| formula | functional | remark | predicted Tauc gap [eV] |
|---|---|---|---|
| Ge–Si–Te–S glass (26 at.% Ge, 7 at.% Si, 33 at.% Te and 34 at.% S) | ML-r2SCAN with HSE06's shift | a learned potential made the glass; this method failed a lab check | 0.9 |